Ac3S9Se5Ta [P21/m, no. 11], at 300 K by ML-r2SCAN+rVV10 → polycrystalline lattice thermal conductivity (100 nm grain size) 0.77 W/mK
BeO [P63mc, no. 186], at 300 K by ML-r2SCAN+U → polycrystalline lattice thermal conductivity (100 nm grain size) 68 W/mK
NiO6TeY [C2, no. 5], at 300 K by ML-r2SCAN+U → polycrystalline lattice thermal conductivity (100 nm grain size) 5.7 W/mK
Mo2O23Si4V4 [P-1, no. 2], at 300 K by ML-r2SCAN+U → polycrystalline lattice thermal conductivity (100 nm grain size) 2.90 W/mK
BaSn2P2 [P63/mmc], at 300 K by ML-r²SCAN → polycrystalline lattice thermal conductivity (100 nm grain size) 4.13 W/mK
Ir2Si4O7(PO4)4 [P-1], at 300 K by ML-r2SCAN+U → polycrystalline lattice thermal conductivity (100 nm grain size) 1.97 W/mK
ordered AlSb0.75As0.25 [C2/m, no. 12], at 300 K by ML-r2SCAN+rVV10 → polycrystalline lattice thermal conductivity (100 nm grain size) 11.1 W/mK
Co3MgNiO8 [R-3m, no. 166], at 300 K by ML-r2SCAN+U → polycrystalline lattice thermal conductivity (100 nm grain size) 11.9 W/mK
CdInSSb [R3m, no. 160], at 300 K by ML-r2SCAN+rVV10 → polycrystalline lattice thermal conductivity (100 nm grain size) 3.36 W/mK
MgO6RuS [C2/c, no. 15], at 300 K by ML-r²SCAN → polycrystalline lattice thermal conductivity (100 nm grain size) 6.2 W/mK
CaO6SnTi2 [Pmm2, no. 25], at 300 K by ML-r²SCAN → polycrystalline lattice thermal conductivity (100 nm grain size) 2.87 W/mK
Bi8MgO6Te7 [P21, no. 4], at 300 K by ML-r2SCAN+rVV10 → polycrystalline lattice thermal conductivity (100 nm grain size) 0.62 W/mK
CuGe2Hg3KSe8 [Cmce, no. 64], at 300 K by ML-r2SCAN+rVV10 → polycrystalline lattice thermal conductivity (100 nm grain size) 0.344 W/mK
Ag2CdGeSSr4Te9 [Cm, no. 8], at 300 K by ML-r2SCAN+rVV10 → polycrystalline lattice thermal conductivity (100 nm grain size) 0.409 W/mK
Ba2O6TiW [Fm-3m, no. 225], at 300 K by ML-r²SCAN → polycrystalline lattice thermal conductivity (100 nm grain size) 5.6 W/mK
Zn3BeS4 [I-42m], at 300 K by ML-r2SCAN+rVV10 → polycrystalline lattice thermal conductivity (100 nm grain size) 6.9 W/mK
S20Si3Sn2Sr10 [Pnma, no. 62], at 300 K by ML-r2SCAN+U → polycrystalline lattice thermal conductivity (100 nm grain size) 0.68 W/mK
O12RaSb5 [P21/c, no. 14], at 300 K by ML-r²SCAN → polycrystalline lattice thermal conductivity (100 nm grain size) 1.84 W/mK
Zn2Ti3O8 [C2/m], at 300 K by ML-r²SCAN → polycrystalline lattice thermal conductivity (100 nm grain size) 2.97 W/mK
As2O6Pb [C2/m, no. 12], at 300 K by ML-r2SCAN+rVV10 → polycrystalline lattice thermal conductivity (100 nm grain size) 5.9 W/mK
GeSbTe3 [R-3, no. 148], at 300 K by ML-r2SCAN+rVV10 → polycrystalline lattice thermal conductivity (100 nm grain size) 1.24 W/mK
Cu3MgScSe4 [P-43m, no. 215], at 300 K by ML-r²SCAN → polycrystalline lattice thermal conductivity (100 nm grain size) 1.36 W/mK
H7LaMg2 [P41212, no. 92], at 300 K by ML-r²SCAN → polycrystalline lattice thermal conductivity (100 nm grain size) 3.50 W/mK
ClO4TeTm [P-1, no. 2], at 300 K by ML-r²SCAN → polycrystalline lattice thermal conductivity (100 nm grain size) 1.79 W/mK
Ba2PdRuS6 [Pmm2, no. 25], at 300 K by ML-r²SCAN → polycrystalline lattice thermal conductivity (100 nm grain size) 1.46 W/mK
CuMnNiO4 [P4122, no. 91], at 300 K by ML-r2SCAN+U → polycrystalline lattice thermal conductivity (100 nm grain size) 2.86 W/mK
Cd2MgS3 [Pnma, no. 62], at 300 K by ML-r²SCAN → polycrystalline lattice thermal conductivity (100 nm grain size) 2.24 W/mK
F6LiRb2Sb [Fm-3m, no. 225], at 300 K by ML-r²SCAN → polycrystalline lattice thermal conductivity (100 nm grain size) 0.97 W/mK
MgNbRhZn [F-43m, no. 216], at 300 K by ML-r²SCAN → polycrystalline lattice thermal conductivity (100 nm grain size) 6.9 W/mK
Ba2MnWO6 [P21/c], at 300 K by ML-r2SCAN+U → polycrystalline lattice thermal conductivity (100 nm grain size) 2.05 W/mK
SbF2 [Pbca], at 300 K by ML-r²SCAN → polycrystalline lattice thermal conductivity (100 nm grain size) 0.98 W/mK
Ga4N3P [I-42m, no. 121], at 300 K by ML-r2SCAN+rVV10 → polycrystalline lattice thermal conductivity (100 nm grain size) 28.1 W/mK